Calculated results with some random noise added

4H-SiC, As_{Si}-V_{C} associate
functional: approximate HSE06 hybrid DFT
(0/−) level relative to the valence band maximum: 2.38 eV

baddeleyite-type HfO₂, Ca_{Hf}-Nb_{Hf} associate
functional: approximate HSE06 hybrid DFT
E_bind (energy cost of separating the pair) for Ca_{Hf}′′ + Nb_{Hf}′ → (Ca_{Hf}–Nb_{Hf})′′′: -0.6 eV